ML estimates for known or invented materials (not calculations).

Y2VO4(PO4) in I-4m2 by ML-r²SCAN → isochoric specific heat capacity (298 K) 0.545 kJ/(kg K)
SrTm2SO3 in P21212 by ML-r2SCAN+rVV10 → isochoric specific heat capacity (298 K) 0.295 kJ/(kg K)